Estimates from a network trained on simulations for possibly hypothetical materials (not simulated directly)

When CsVO2(TeO3) (Pca2_1) is calculated with ML-r²SCAN, the maximum g33 over all directions is 165 mV m/N. When Ba3Ni2(BO3)3Cl (C2221) is calculated with ML-r²SCAN, the maximum g33 over all directions is 12 mV m/N. We ran ML-r²SCAN on Zn5Ga2S8 (I-4m2) and found that its maximum g33 over all directions is 9 mV m/N. When ordered ZnTe0.25S0.75 (Pmm2) is calculated with ML-r2SCAN+rVV10 and r2SCAN, the maximum g33 over all directions is 10 mV m/N. When CaIn2TeS3 (P1) is calculated with ML-r2SCAN+rVV10 and r2SCAN, the maximum g33 over all directions is 194 mV m/N. When SrBeNiF4 (P2_13) is calculated with ML-r²SCAN, the maximum g33 over all directions is 53 mV m/N. When Zn3MnY8O16 (P-4m2) is calculated with ML-r2SCAN+U and HSE06, the maximum g33 over all directions is 3 mV m/N. We ran ML-r²SCAN on Sr3CrN4 (Pmn2_1) and found that its maximum g33 over all directions is 188 mV m/N. When RaZrGe3O9 (Cm) is calculated with ML-r²SCAN, the maximum g33 over all directions is 26 mV m/N. We ran ML-r²SCAN on ordered Ca3In0.5Ga0.5P3 (P2_1) and found that its maximum g33 over all directions is 47 mV m/N. We ran ML-r²SCAN on Ga2HfO5 (P2_1) and found that its maximum g33 over all directions is 21 mV m/N. We ran ML-r²SCAN on BaGa2As2O7 (R32) and found that its maximum g33 over all directions is 33 mV m/N. We ran ML-r2SCAN+rVV10 and r2SCAN on AgAuAl2Te4 (I-42m) and found that its maximum g33 over all directions is 15 mV m/N. When CaMo2SnO6 (Amm2) is calculated with ML-r²SCAN, the maximum g33 over all directions is 54 mV m/N. When ordered Ba2YAl0.5In0.5S5 (Cm) is calculated with ML-r2SCAN+rVV10 and r2SCAN, the maximum g33 over all directions is 62 mV m/N. When CdGaPSe (R3m) is calculated with ML-r²SCAN, the maximum g33 over all directions is 17 mV m/N. When Mg2Mn3O8 (P6_3mc) is calculated with ML-r2SCAN+U and HSE06, the maximum g33 over all directions is 24 mV m/N. We ran ML-r2SCAN+rVV10 and r2SCAN on ordered Zn0.75Cd0.25Se (P-43m) and found that its maximum g33 over all directions is 13 mV m/N. We ran ML-r²SCAN on Na2MoO3(SO3) (P2_13) and found that its maximum g33 over all directions is 72 mV m/N. We ran ML-r²SCAN on CaB4S7 (Pmn2_1) and found that its maximum g33 over all directions is 27 mV m/N. When MgGaPS (R3m) is calculated with ML-r²SCAN, the maximum g33 over all directions is 28 mV m/N. When YAl2InO6 (R3) is calculated with ML-r²SCAN, the maximum g33 over all directions is 38 mV m/N. When Mg2ZrSnO6 (R3) is calculated with ML-r²SCAN, the maximum g33 over all directions is 22 mV m/N. We ran ML-r²SCAN on CdBe4Se4S (Imm2) and found that its maximum g33 over all directions is 15 mV m/N. When ordered Hg0.5Zn0.5Te0.25S0.75 (C2) is calculated with ML-r2SCAN+rVV10 and r2SCAN, the maximum g33 over all directions is 46 mV m/N. When Hg3VTe3S (R3m) is calculated with ML-r²SCAN, the maximum g33 over all directions is 75 mV m/N. When LiVP2O8 (F-43m) is calculated with ML-r²SCAN, the maximum g33 over all directions is 63 mV m/N. We ran ML-r²SCAN on Sn3TePb2S4 (Pmc2_1) and found that its maximum g33 over all directions is 85 mV m/N. When Ag3TaSe3S (R3m) is calculated with ML-r2SCAN+rVV10 and r2SCAN, the maximum g33 over all directions is 112 mV m/N. We ran ML-r2SCAN+U and HSE06 on InV5O12 (P1) and found that its maximum g33 over all directions is 47 mV m/N. When TbInO3 (P63cm) is calculated with ML-r²SCAN, the maximum g33 over all directions is 3 mV m/N. When MgSi2 (I4_122) is calculated with ML-r²SCAN, the maximum g33 over all directions is 0 mV m/N.